Neural-network predictions for materials that may not exist (not calculations).

Calculations on Hg<sub>6</sub>Zn(SH)S<sub>6</sub>Cl in Pmn2<sub>1</sub> with ML-HSE06 yield an estimated band gap of 1.43 eV.

Calculations on Sr<sub>3</sub>Li<sub>14</sub>Zn<sub>3</sub>O<sub>15</sub> in Cmcm with ML-HSE06 yield an estimated band gap of 2.39 eV.

Calculations on FrRhF<sub>4</sub> in C2/c with ML-HSE06 yield an estimated band gap of 3.08 eV.

With ML-HSE06, we obtain for Y<sub>2</sub>MgPtO<sub>6</sub> in R-3 an estimated band gap of 4.16 eV.